At the ML-PBEsol+U level, WTi2O7 in P2_1/m, no. 11 shows a static dielectric constant of 54.6.
At the ML-r²SCAN and r²SCAN+rVV10 level, InFeCu2Se4 in P2_1/c, no. 14 shows a static dielectric constant of 14.1.
At the ML-r²SCAN+U and HSE06 level, Mo4SmLaO12 in P1, no. 1 shows a static dielectric constant of 20.7.
At the ML-r²SCAN level, yttrium disulfide in P2_1/c, no. 14 shows a static dielectric constant of 20.7.